HgCd2Se3 in Cmc21, Se on Hg's site, in the growth that favours it most by ML-r2SCAN+rVV10 with HSE06 band edges (remark: further charges may be stable) -> E_form (EF at midgap) 1.36 eV
NaBe4AsO7 in P-1 by ML-r2SCAN meta-GGA -> hole effective mass 4.4 m0
amorphous Y61Ga28Si11 oxide by ML-r2SCAN meta-GGA (remark: a learned potential made the glass) -> E_form -3.25 eV/atom
I4mm Pb2ZrTiO6(110) [perovskite (100)] on F-43m InAs(100) by ML-r2SCAN+rVV10 (remark: this method failed a lab check) -> work of separation W_sep 1.03 J m⁻²
Ca5Ce2Ti3O15 in P-42m by ML-G0W0 with spin-orbit coupling -> predicted energy band gap 4.23 eV
bcc Mo, dilute Au solute by ML-r2SCAN meta-GGA -> solution energy relative to the elemental solute 1.25 eV
amorphous La41Si38Sr21 oxide by ML-r2SCAN meta-GGA (remark: a learned potential made the glass) -> E_form -3.39 eV/atom
InSb in P63mc, Te on Sb's site by ML-HSE06 hybrid DFT (remark: further charges may be stable) -> (0/+) level relative to the valence band maximum 0.35 eV
GaFeCuNiGeBi in Amm2 by ML-r2SCAN meta-GGA -> predicted energy band gap 0.00 eV
CuTc on amorphous HfO2 with 4.5 O/nm² between them by ML-r2SCAN meta-GGA (remark: a learned potential made the glass) -> unrelaxed W_sep 2.68 J m⁻²
Sr8Be2TiSi5B4O28 in P-4, tetragonal by ML-r2SCAN meta-GGA -> static k value 9.4
BaZnSe2O7 in Ama2, orthorhombic, missing Ba atom (VBa), defect formation energy minimized over growth conditions by ML-r2SCAN with HSE06 band edges (remark: further charges may be stable) -> E_form (EF at midgap) 2.08 eV
amorphous aluminum boron oxynitride (B/(Al+B) = 0.38, N/(N+O) = 0.23) by ML-r2SCAN with HSE06's shift (remark: a learned potential made the glass; this method failed a lab check) -> predicted Tauc gap 5.44 eV
amorphous Fe54Ni21Ta12B13 by ML-r2SCAN meta-GGA (remark: a learned potential made the glass) -> E_form 0.03 eV/atom
LaMg8Sc3Cd24Ge16 in P63/mmc, hexagonal by ML-r2SCAN meta-GGA -> bare plasma frequency ωpl 2.30 eV
C6H12Cl2GeSe2 in Cmc21, orthorhombic by ML-HSE06 hybrid DFT -> optical permittivity ε_opt 3.42